Surrogate-model predictions

ML-HSE06 predicts that one Lu atom in place of a host Sn atom as a nearest neighbour of Ti substituting for Sn in rutile SnO2 [P42/mnm] (remark: shallow levels aren't counted) has a transition level above valence band (+2/+1) of 0 eV.

ML-predicted HSE06 gives a nearest-neighbor pair of Ge substituting for In and Ca replacing an In atom in c-In2O3 (remark: shallow levels aren't counted) a transition level above valence band (+1/0) of 0.47 eV.

estimated HSE06 predicts that the Ag_Zr-Ti_Zr pair in monoclinic ZrO2 (remark: shallow levels aren't counted) has a ε(+2/+1) above the valence band maximum of 0.24 eV.

ML-predicted HSE06 gives the nearest-neighbour configuration of Cu occupying one W site and one C atom in an interstitial position in 2H-WSe2 (remark: shallow levels aren't counted) a (0/-1) level measured from the valence band maximum of 0.54 eV.

ML-predicted HSE06 gives a single Se atom replacing Si as a nearest neighbour of a single Ge vacancy in SiGe, ordered as zinc blende (the real alloy is random) (remark: shallow levels aren't counted) an energy of the 0/-1 transition above the valence band top of 0.63 eV.

ML-estimated HSE06 gives Ag on Si's site next to interstitial N in diamond cubic Si [Fd-3m] (remark: shallow levels aren't counted) a transition level above valence band (+1/0) of 0.21 eV.

estimated HSE06 predicts that Ca in place of one Ga atom paired with a Ga vacancy in In0.5Ga0.5As, with In and Ga in alternate (001) planes (the real alloy is mostly random) (remark: shallow levels aren't counted) has a thermodynamic charge transition level (0/-1) from the valence band of 0.07 eV.

ML-estimated HSE06 predicts that the Re-on-Hf substitution paired with the H interstitial at nearest-neighbour distance in ferroelectric orthorhombic HfO2 (remark: shallow levels aren't counted) has a -2/-3 level relative to the VBM of 5.1 eV.

surrogate HSE06 gives the nearest-neighbour configuration of one Be atom in place of a host Y atom and P at a site normally held by Y in bixbyite Y2O3 (remark: shallow levels aren't counted) a thermodynamic +3/+2 level above the valence band of 0.82 eV.

surrogate HSE06 predicts that the nearest-neighbour configuration of Zr at a site normally held by Al and Sn on the Al sublattice in wurtzite AlN (remark: shallow levels aren't counted) has a ε(0/-1) − E_V of 4.63 eV.

estimated HSE06 gives the V_Ga-Na_i pair in 3C-GaP (remark: shallow levels aren't counted) a -1/-2 level, VBM-referenced of 0.46 eV.

surrogate HSE06 gives a vacant O site immediately neighbouring one Ba atom in place of a host Zn atom in wurtzite ZnO [P63mc] (remark: shallow levels aren't counted) a (+2/0) level measured from the valence band maximum of 1.8 eV.

estimated HSE06 gives Si on the C site beside a F atom occupying a Si site in 4H-SiC [P63mc] (remark: shallow levels aren't counted) a 0/-1 thermodynamic level (from VBM) of 2.15 eV.

surrogate HSE06 gives a nearest-neighbor pair of sodium in place of one hafnium atom and beryllium in place of one hafnium atom in Hf0.5Zr0.5O2 in hafnia's polar orthorhombic form, with Hf and Zr in alternate (001) planes (remark: shallow levels aren't counted) a thermodynamic charge transition level (-1/-2) from the valence band of 1.61 eV.

ML-predicted HSE06 gives the 1NN complex of a single Mg atom replacing Sc with In on the Sc sublattice in bixbyite Sc2O3 (remark: shallow levels aren't counted) a location of ε(+1/0) above the valence band edge of 0.62 eV.

ML-estimated HSE06 gives Be on Al's site next to a vacancy of Al in corundum (Al2O3) (remark: shallow levels aren't counted) a -1/-2 level, VBM-referenced of 1.85 eV.

ML-predicted HSE06 gives a single Hf atom replacing Al with Ga at a site normally held by La as its nearest neighbour in rhombohedral perovskite LaAlO3 (remark: shallow levels aren't counted) a +1/-1 charge-state transition energy above the VBM of 4.38 eV.

ML-predicted HSE06 predicts that a nearest-neighbor pair of an extra, interstitial Cr atom and F in place of one N atom in wurtzite GaN [P63mc] (remark: shallow levels aren't counted) has a +4/+3 ionization level above the VBM of 0.77 eV.

ML-HSE06 predicts that a complex of a Sc_Si substitution and interstitial nitrogen in α-quartz SiO2 (remark: shallow levels aren't counted) has a ε(0/-1) above the valence band maximum of 4.01 eV.

ML-HSE06 gives the Hf-on-La substitution with the C-on-La substitution as its nearest neighbour in hexagonal La2O3 (remark: shallow levels aren't counted) a -5/-6 thermodynamic level (from VBM) of 5.16 eV.

ML-HSE06 gives Ga replacing a Ti atom beside C at an O site in rutile TiO2 (remark: shallow levels aren't counted) a location of ε(+5/+3) above the valence band edge of 2.09 eV.

estimated HSE06 gives the 1NN complex of substitutional W on the Ga site with Y on the Ga sublattice in zinc-blende GaAs [F-43m] (remark: shallow levels aren't counted) a position of the 0/-1 level above the VBM of 1.29 eV.

estimated HSE06 gives a pair made of Zr incorporated on the B sublattice and vanadium at an interstitial site in h-BN [P63/mmc] (remark: shallow levels aren't counted) a transition level above valence band (+1/0) of 3.53 eV.

ML-predicted HSE06 gives a complex of carbon at a cadmium site and a nitrogen atom at an interstitial site in zinc-blende CdTe (remark: shallow levels aren't counted) a ε(+1/-1) − E_V of 1.2 eV.

estimated HSE06 gives the nearest-neighbour pair of a vacancy left by a missing In atom and Sn at a site normally held by Zn in crystalline InGaZnO4, with Ga and Zn ordered in rows (remark: shallow levels aren't counted) a transition level above valence band (0/-1) of 1.03 eV.

ML-HSE06 gives the Nb_Si-Ni_i complex in orthorhombic Si2N2O (remark: shallow levels aren't counted) a (0/-1) level measured from the valence band maximum of 4.31 eV.

estimated HSE06 predicts that a nearest-neighbor pair of a Cl interstitial and Na replacing a Mg atom in rock-salt MgO (remark: shallow levels aren't counted) has a thermodynamic charge transition level (0/-1) from the valence band of 3.62 eV.

ML-estimated HSE06 predicts that In substituting for Al next to O at an As site in B3 AlAs (remark: shallow levels aren't counted) has a ε(0/-1) − E_V of 1.25 eV.

ML-predicted HSE06 predicts that a nearest-neighbor pair of the Ga vacancy and Y substituting for Ga in monoclinic Ga2O3 (remark: shallow levels aren't counted) has a thermodynamic charge transition level (-1/-2) from the valence band of 2.05 eV.

ML-estimated HSE06 predicts that Zn on Be's site next to Zn on Be's site in wurtzite BeO [P63mc] (remark: shallow levels aren't counted) has a ε(+2/+1) referenced to the valence band edge of 0.53 eV.

surrogate HSE06 gives a complex of Na at a site normally held by C and an extra Cl atom between lattice sites at nearest-neighbour separation in C [Fd-3m] (remark: shallow levels aren't counted) a thermodynamic +2/+1 level above the valence band of 0.11 eV.

ML-predicted HSE06 predicts that a Ni_i interstitial beside fluorine on the oxygen site in tetragonal SrTiO3 [I4/mcm] (remark: shallow levels aren't counted) has a E(+2/+1) − E_VBM of 2.88 eV.